Estimates for ideal, clean interfaces

P-6m2 NbN(10-10) on Pmn21 Ag3PS4(100); ML-estimated r2SCAN+rVV10 (remark: this method failed a lab check: work of separation); work of separation: 0.79 J/m²
NdHg(111)/VH2(111) junction; ML-estimated r2SCAN+rVV10; work of separation: 2.03 J/m²
ThTe(110)/BaAu2P4(001) junction; ML-estimated r2SCAN+rVV10 (remark: this method failed a lab check: work of separation); work of separation: 2.08 J/m²
SrTiO3(100)/BaSb2O6(10-12) junction; ML-estimated r2SCAN+rVV10; work of separation: 1.38 J/m²
I41/amd MoB(001) on Pmmn Cu3Sn(021); ML-estimated r2SCAN+rVV10; work of separation: 2.76 J/m²
HoMg(110)/SrF2(111) junction; ML-estimated r2SCAN+rVV10 (remark: this method failed a lab check: work of separation); work of separation: 0.61 J/m²
Pt2B(0001)/HfB2(11-20) junction; ML-estimated r2SCAN+rVV10; work of separation: 4.43 J/m²
MnPt(101)/Ta(110) junction; ML-estimated r2SCAN+rVV10; work of separation: 4.51 J/m²
CoGa(110)/tetragonal PbTiO3(100) junction; ML-estimated r2SCAN+rVV10 (remark: this method failed a lab check: work of separation); work of separation: 1.33 J/m²
Pm-3m Sr3SnO(110) on P63/mmc Ti(0001); ML-estimated r2SCAN+rVV10; work of separation: 1.31 J/m²
CuAu(001)/ZrH2(101) junction; ML-estimated r2SCAN+rVV10; work of separation: 2.73 J/m²
RuAl(111)/hexagonal ZnS(0001)A junction; ML-estimated r2SCAN+rVV10 (remark: this method failed a lab check: work of separation); work of separation: 2.24 J/m²